However they are worded, all statements below give machine-learned estimates of the named method's results, not calculations or measurements. Some random noise has been added.

Q: What is the estimated r2SCAN segregation energy per atom (most stable interface position minus a position inside the semiconductor) for an interface between Tl (hcp) and Si(001) containing a single S atom replacing Si (remark: an idealized interface)? A: -2.9 eV.
The estimated r2SCAN functional places the interface segregation energy (lowest-energy interface site minus semiconductor bulk site) for a single N atom replacing Ge placed at the TaGe2-on-Ge(110) interface (remark: an idealized interface) at -2.8 eV.
The table lists the estimated r2SCAN interface segregation energy for the Mg_Si substitutional defect at the interface of Ti3Pd5 (relaxed from COD 1522190) on Si(110) (remark: an idealized interface) as -2.6 eV.
Method: estimated r2SCAN+rVV10; property: interfacial work of separation; structure: a layer of Cr(110) on a substrate of Y2O3(110) (bixbyite structure) with N at an areal density of 2.5 nm^-2 sandwiched between them (remark: this method failed a lab check: a work of adhesion's change between two substrates); value: 0.99 J/m².
With exchange and correlation described by estimated r2SCAN, the best-site segregation energy (interface minus semiconductor interior) for one H atom in an interstitial position placed at the Cu-on-Si(110) interface (remark: an idealized interface) is about -1.0 eV.
The predicted bulk-to-interface transfer energy (dopant energy at the best interface site minus that in the semiconductor) for an interface between Ti5Ge3 and Ge(001) containing the Sn-on-Ge substitution (remark: an idealized interface), using estimated r2SCAN, is 0.0 eV.
The interface segregation energy for a single P atom replacing Si at the junction of Er and Si(001) (remark: an idealized interface), according to estimated r2SCAN, is -2.0 eV.
At the estimated HSE06 level, the pair binding energy for the nearest-neighbour pair of a single O vacancy and interstitial Nb in wurtzite ZnO (remark: all defects neutral) is 1.49 eV.
The predicted interfacial work of separation (both surfaces relaxed, impurity retained by the one that binds it more strongly) for Sb(0001) deposited over 6.9e14 B atoms per square centimetre on Re-ended rhenium diboride-type ReB2(0001) (remark: this method has passed no lab check, and failed one on pairs that react), using estimated r2SCAN+rVV10, is about 1.69 J/m2.
The short answer is that the estimated r2SCAN segregation energy (negative when the best interface site is more stable than a site inside the semiconductor) for an extra Fe atom between lattice sites sitting between the W film and the Si(110) surface (remark: an idealized interface) is -2.1 eV.
Estimated r2SCAN dopant segregation energy (best interface site relative to the semiconductor interior, negative if the interface is preferred) for a substitutional B atom at the interface that Ge(110) forms with Cu (remark: an idealized interface): 0.20 eV.
Estimated HSE06 predicts the neutral-state binding energy for a single Pd interstitial with substitutional Cr on the Si site as its nearest neighbour in SiGe to be 1.62 eV.
Evaluating the dopant segregation energy (positive if the dopant prefers the semiconductor interior to every interface site) for a substitutional In atom where YSe meets Si(001) (remark: an idealized interface) with estimated r2SCAN gives about -1.06 eV.
At the estimated HSE06 level, the pair binding energy for the 1NN complex of Br occupying one F site with Sc occupying one Ca site in fluorite CaF2 (remark: all defects neutral) is 0.09 eV.
At the estimated r2SCAN level, the bulk-to-interface segregation energy for NbCr2 (relaxed from COD 1524739) on Si(111) with the Mo interstitial at the interface (remark: an idealized interface) is about -3.8 eV.
When the Cu(001)/V-ended V2AlC(0001) (211 MAX structure) interface after the addition of Mg impurities at 1.3e15 cm⁻² (remark: not checked against measurements) is treated with estimated r2SCAN, the work of separation after relaxation is about 2.6 J/m².
The film-substrate work of separation (including relaxation, with the impurity remaining on the surface where it is more stable) that estimated r2SCAN assigns to rock salt-type TiN(110) covered first with 0.40 ML of Cr and then with Ir(111) (remark: not checked against measurements) is about 4.8 J/m2.
